# A fitted model's guesses (not first-principles results)

Q: What does an ML model of a learned potential give for Se<sub>57</sub>Ca<sub>30</sub>Ga<sub>13</sub> glass?
A: The mass density (ρ) is 4.14 g/cm^3.

Task: estimate the ML-r²SCAN result for the Er<sub>5</sub>Si<sub>3</sub>/AlGaSb<sub>2</sub>(001) contact.
Answer: energy per unit interface area -0.21 J/m²